Rough figures, taken from calculations and perturbed at random.

The approximate HSE06 prediction for the pairing energy (positive means attraction) for p-type limit, E_F = E_v of a boron-for-silicon substitution adjacent to a carbon-for-nitrogen substitution (B_{Si}–C_{N}) in β-N4Si3 is about 1.3 eV.
Within approximate r2SCAN, the max. E_TS over solute jumps for the germanium–vacancy pair moving on the tin sublattice in rutile O2Sn (charge state -4) (remark: r2SCAN's barrier changed by -0.31 eV from the smaller supercell to the larger, so it may not be converged in the cell's size) comes to 2.92 eV.
For reference, the approximate HSE06 pairing energy (positive means attraction) for neutral pair from neutral constituents for O on As's site next to a vacancy of Al in zinc-blende AlAs (F-43m) (remark: v_Al can rearrange into a lower defect) is 2.86 eV.
Approximate HSE06+SOC | the MgxZn1−xO (x = 0.1875)–MgxZn1−xO (x = 0.0625) heterointerface, (10−10) orientation, at the in-plane lattice constant of GaN (remark: this method failed a lab check: barrier for holes) | ΔE_v (Mg0.1875Zn0.8125O relative to Mg0.0625Zn0.9375O) | about -0.18 eV
The approximate HSE06 prediction for the pairing energy (positive means attraction) for Sc_{Si} (q = -1) + V_{C} (q = +1) → (Sc_{Si}–V_{C}) (q = 0) of Sc on Si's site next to a vacancy of C in 4H-SiC (P63mc) is 2.48 eV.
